Approximate values from a learned model (not first-principles results):

Within ML-r2SCAN+rVV10, Hf<sub>0.63</sub>Ta<sub>0.37</sub>O<sub>x</sub>N<sub>y</sub> glass (N/(N+O) = 0.24) (remark: a learned potential made the glass) is found to have a formation energy of -2.98 eV/atom.

Within ML-r2SCAN+rVV10, amorphous Hf15Te58S27 (remark: a learned potential made the glass) is found to have a formation energy of -0.37 eV/atom.

As<sub>10</sub>S<sub>7</sub>Se<sub>9</sub>Te<sub>74</sub> glass was studied in ML-r2SCAN+rVV10 (remark: a learned potential made the glass), where its formation energy equals 0.11 eV/atom.

Within ML-r2SCAN+rVV10, a-W17.4Si10.2O72.5 (remark: a learned potential made the glass) is found to have a formation energy of -2.43 eV/atom.

Within ML-r2SCAN+rVV10, Ti<sub>0.62</sub>Ta<sub>0.38</sub>O<sub>2.19</sub> glass (remark: a learned potential made the glass) is found to have a formation energy of -3.18 eV/atom.

amorphous Si61Hf32Al7 oxynitride with 12% N was studied in ML-r2SCAN+rVV10 (remark: a learned potential made the glass), where its formation energy equals -2.92 eV/atom.

Within ML-r2SCAN, B<sub>23</sub>Fe<sub>66</sub>Ta<sub>11</sub> glass (remark: a learned potential made the glass) is found to have a formation energy of 0.00 eV/atom.

amorphous Mg10Se63Te27 was studied in ML-r2SCAN+rVV10 (remark: a learned potential made the glass), where its formation energy equals -0.09 eV/atom.

Within ML-r2SCAN+rVV10, Ti<sub>0.67</sub>Si<sub>0.33</sub>O<sub>2</sub> glass (remark: a learned potential made the glass) is found to have a formation energy of -3.16 eV/atom.

Lu<sub>0.67</sub>Y<sub>0.33</sub>O<sub>1.5</sub> glass was studied in ML-r2SCAN+rVV10 (remark: a learned potential made the glass), where its formation energy equals -3.73 eV/atom.

Ge<sub>48</sub>S<sub>28</sub>Si<sub>24</sub> glass was studied in ML-r2SCAN+rVV10 (remark: a learned potential made the glass), where its formation energy equals -0.07 eV/atom.

As<sub>16</sub>Ga<sub>11</sub>Se<sub>73</sub> glass was studied in ML-r2SCAN+rVV10 (remark: a learned potential made the glass), where its formation energy equals -0.13 eV/atom.

Within ML-r2SCAN+rVV10, amorphous Pb9S56Te35 (remark: a learned potential made the glass) is found to have a formation energy of 0.06 eV/atom.

Within ML-r2SCAN+rVV10, Ga<sub>31</sub>S<sub>69</sub> glass (remark: a learned potential made the glass) is found to have a formation energy of -0.46 eV/atom.

Within ML-r2SCAN, Co<sub>76</sub>Fe<sub>9</sub>Ta<sub>4</sub>Zr<sub>11</sub> glass (remark: a learned potential made the glass) is found to have a formation energy of 0.01 eV/atom.

Within ML-r2SCAN+rVV10, amorphous Sn77Al17Ge6 oxide (remark: a learned potential made the glass) is found to have a formation energy of -1.94 eV/atom.

Within ML-r2SCAN+rVV10, Hf<sub>0.54</sub>Al<sub>0.27</sub>Ti<sub>0.1</sub>Ba<sub>0.09</sub>O<sub>1.775</sub> glass (remark: a learned potential made the glass) is found to have a formation energy of -3.54 eV/atom.

Within ML-r2SCAN, B<sub>21</sub>Fe<sub>24</sub>Ti<sub>55</sub> glass (remark: a learned potential made the glass) is found to have a formation energy of -0.15 eV/atom.

Within ML-r2SCAN+rVV10, C<sub>74</sub>Hf<sub>26</sub> glass (density 2.310 g/cm³) (remark: a learned potential made the glass) is found to have a formation energy of -0.01 eV/atom.

amorphous N61B31Co8 was studied in ML-r2SCAN (remark: a learned potential made the glass), where its formation energy equals -0.66 eV/atom.

Within ML-r2SCAN+rVV10, Si<sub>0.64</sub>Sr<sub>0.19</sub>B<sub>0.17</sub>O<sub>x</sub>N<sub>y</sub> glass (N/(N+O) = 0.58) (remark: a learned potential made the glass) is found to have a formation energy of -1.87 eV/atom.

Hf<sub>0.64</sub>Al<sub>0.28</sub>Ta<sub>0.08</sub>O<sub>1.9</sub> glass was studied in ML-r2SCAN+rVV10 (remark: a learned potential made the glass), where its formation energy equals -3.55 eV/atom.

In<sub>59</sub>N<sub>41</sub> glass (density 2.391 g/cm³) was studied in ML-r2SCAN+rVV10 (remark: a learned potential made the glass), where its formation energy equals -0.06 eV/atom.

Within ML-r2SCAN+rVV10, Zr<sub>0.64</sub>Lu<sub>0.25</sub>Si<sub>0.11</sub>O<sub>1.875</sub> glass (remark: a learned potential made the glass) is found to have a formation energy of -3.63 eV/atom.